Estimated by a model fitted to DFT

Crystal, Functional, Remark, Work of separation [J m⁻²]
Nb6C5(021) on Lu2Si2O7(110), ML-estimated r2SCAN+rVV10, this method failed a lab check: work of separation, 1.42
PtAs2(110) on LiZnN(110), ML-estimated r2SCAN+rVV10, -, 1.26
V3B4(110) on Lu(0001), ML-estimated r2SCAN+rVV10, -, 3.93
La2Hf2O7(110) on cubic CuI(110), ML-estimated r2SCAN+rVV10, -, 0.36
P-6m2 ZrTe(10-11) on I4/mcm Mo5Si3(100), ML-estimated r2SCAN+rVV10, -, 3.05
Tm(10-10) on NbIr3(100), ML-estimated r2SCAN+rVV10, -, 4.96
P4/mmm TiAlN2(110) [rock salt (100)] on I-42d CuAlTe2(110), ML-estimated r2SCAN+rVV10, this method failed a lab check: work of separation, 0.72
ThN(100) on HfTe2(0001), ML-estimated r2SCAN+rVV10, -, 1.27
Al(111) on TiO2(001) (anatase structure), ML-estimated r2SCAN+rVV10, this method failed a lab check: a work of adhesion's change between two substrates, 1.07
Rb2Se(110) on Ba3V2O8(01-12), ML-estimated r2SCAN+rVV10, -, 0.78
Fm-3m Ir(100) on P4/mmm MnGa(001), ML-estimated r2SCAN+rVV10, -, 6.58
CsAu(110) on GdAlO3(100), ML-estimated r2SCAN+rVV10, -, 0.44
RuO2(110) on TaP(103), ML-estimated r2SCAN+rVV10, -, 1.8
Fe2B(101) on Ba2ZrS4(001), ML-estimated r2SCAN+rVV10, this method failed a lab check: work of separation, 0.92
XeF3(10-1) on Bi2Se3(0001), ML-estimated r2SCAN+rVV10, -, 0.15
Nb3Si2(100) on Pd2Ge(10-10), ML-estimated r2SCAN+rVV10, -, 4.53
NbC(100) on Ca2ZnN2(001), ML-estimated r2SCAN+rVV10, this method failed a lab check: work of separation, 1.02
interface between Ir(111) and ZrO2-terminated BaZrO3(001), ML-estimated r2SCAN+rVV10, this method failed a lab check: a work of adhesion's change between two substrates, 1.32
BaPbO3(121) on NiO(100), ML-estimated r2SCAN+rVV10, -, 1.16
NbSi2(10-11) on TbMg(111), ML-estimated r2SCAN+rVV10, -, 2.9
Y2BiO2(001) on LaPt2(100), ML-estimated r2SCAN+rVV10, -, 2.51
YbPd(111) on NbAs(103), ML-estimated r2SCAN+rVV10, -, 2.4
Bi2Se3(0001) on NdGaO3(110), ML-estimated r2SCAN+rVV10, -, 0.39
CuCrO2(1-102) on Ba2ZnN2(001), ML-estimated r2SCAN+rVV10, -, 1.01
interface between Ce(001) and Ni2Si(100), ML-estimated r2SCAN+rVV10, "this method has passed no lab check, and failed one on pairs that react", 3.44
NiGe(101) on RbPrSe2(0001), ML-estimated r2SCAN+rVV10, this method failed a lab check: work of separation, 0.48
Fd-3m ZnGa2O4(110) on F-43m BeS(110), ML-estimated r2SCAN+rVV10, -, 1.41
ZrTe2(0001) on MnTe(0001), ML-estimated r2SCAN+rVV10, this method failed a lab check: work of separation, 0.3
Ca(001) on PtSi(011) (MnP structure), ML-estimated r2SCAN+rVV10, "this method has passed no lab check, and failed one on pairs that react", 2.46
Pnma TiB(101) on Cmmm BiTi8O7(010), ML-estimated r2SCAN+rVV10, -, 3.61
Cmme Pb2OClF(001) on I-42m Cu2ZnGeSe4(101), ML-estimated r2SCAN+rVV10, -, 0.84
AlP(100) on KI(100), ML-estimated r2SCAN+rVV10, -, 0.46